Ta₂Be₃ in P3̄m1, (112̄0) facet / an ML model of the study of adsorption in HSE06+D4 (starting from r2SCAN's structures) / H adsorption energy (HSE06+D4) -1.32 eV
Tb₅Ni₂Bi in P2₁/c, (101̄) facet / ML-RPBE / RPBE adsorption energy of H -0.78 eV
BeIr20Sn2B6 in Fm-3m, (111) surface / ML-RPBE / RPBE adsorption energy of C 1.53 eV
VOsBe₂ in I4/mmm, (114) facet / ML-r²SCAN / E_ads of CO (r2SCAN) -2.56 eV